{"compound": "ZnTc2O8", "space_group": "P-3", "method": "ML-r2SCAN", "estimated gap slope with log volume [eV]": 1.2}
{"compound": "monoclinic Ca2In15Ag14Pt3", "space_group": "C2/m", "method": "ML-r2SCAN", "absorption of a small sphere in water (700 to 1350 nm) [μm²/μm³]": 2.9}
{"compound": "cubic Ga3Te4CS12", "space_group": "I2_13", "method": "ML-r²SCAN+rVV10", "vibrational free energy (50 K) [meV/atom]": 40}
{"compound": "Im-3m Fe(100) on C2/c V2Se9(110)", "method": "ML-r²SCAN+rVV10", "interface dipole [eV]": -1.2}
{"compound": "orthorhombic ordered CuGa1.5Al0.5", "space_group": "Cmmm", "method": "ML-r2SCAN", "reflectance (450 nm) [%]": 76}
{"compound": "monoclinic Ba2HfSnO6", "space_group": "P2_1/c", "system": "calculated at 300 K", "method": "ML-r2SCAN", "heat capacity weighted anharmonic linewidth percent of frequency": 2.1}
{"compound": "triclinic Na2Li10BeZnTe8", "space_group": "P1", "method": "ML-r2SCAN", "largest longitudinal e [C/m²]": 0.2}
{"compound": "triclinic H2Cu5Si4O14", "space_group": "P-1", "method": "ML-HSE06", "largest atomic moment [μB]": 0.8}
{"compound": "monoclinic Cs3Y2LaSe6", "space_group": "C2/m", "method": "ML-r²SCAN+rVV10", "hole density of states mass [m_e]": 1.7}
{"compound": "monoclinic Li4GeRuO6", "space_group": "C2", "method": "ML-r²SCAN shifted to the HSE06 gap", "efficiency of an ideal solar cell 0.5 μm thick by direct absorption [%]": 20}
{"compound": "rhombohedral Ba9Hf3Zr12Al2In6", "space_group": "R32", "method": "ML-r2SCAN", "resistivity times mean free path along worst axis [×10⁻¹⁶ Ω m²]": 71}
{"compound": "tetragonal Ag2GaBSe4", "space_group": "I-4", "system": "calculated at 300 K", "method": "ML-r2SCAN", "isochoric heat capacity [MJ/(m³ K)]": 1.7}
{"compound": "rhombohedral Sr8N3PCl4", "space_group": "R-3m", "method": "ML-r²SCAN+rVV10 shifted to the HSE06 gap", "direct absorption at 589 nm [per μm]": 0}
{"compound": "monoclinic Y2Ge3S6", "space_group": "C2/m", "method": "ML-r2SCAN", "Poisson ratio": 0.24}
{"compound": "tetragonal Sc3Au2In", "space_group": "P4/mmm", "method": "ML-r2SCAN", "resistivity times mean free path along best axis [×10⁻¹⁶ Ω m²]": 13}
{"compound": "orthorhombic Nb4Co13C4", "space_group": "Cmmm", "method": "ML-r2SCAN", "states at Fermi level [per eV per atom]": 0.53}
{"compound": "Sr3P4", "space_group": "P42/mnm", "method": "ML-r2SCAN", "vibrational free energy (600 K) [meV/atom]": -151}
{"compound": "orthorhombic ZnGaSnAs3", "space_group": "Imm2", "method": "ML-r²SCAN+rVV10", "zero point energy [meV/atom]": 31}
{"compound": "junction between Al0.125Ga0.875N and In0.375Ga0.625N (substrate: ZnO(0001))", "method": "ML-HSE06 + spin-orbit coupling", "estimated first layer's gap [eV]": 3.3}
{"compound": "trigonal SbRhAsO6", "space_group": "P-31c", "method": "ML-r2SCAN", "reflectance (633 nm) [%]": 15}
{"compound": "BaNiCoS(PS4)2", "space_group": "Pm", "method": "ML-r²SCAN+U", "distance to the next valence band of its spin [eV]": 0.06}
{"compound": "triclinic B22H20P2O3", "space_group": "P1", "method": "ML-r²SCAN+rVV10", "hydrostatic bulk modulus [GPa]": 14}
{"compound": "hexagonal UIrGa", "space_group": "P-62m", "method": "ML-r2SCAN", "lead of parallel spins over the best other order [meV per magnetic atom]": -14}
{"compound": "monoclinic MgGeAsP", "space_group": "Cc", "system": "substitutional carbon on the arsenic site, Δμ at the growth limit of lowest defect ΔHf", "method": "ML-r²SCAN with HSE06 band edges", "remark": "further charges may be stable", "formation energy with Fermi level at valence band top (charge -1) [eV]": 3.3}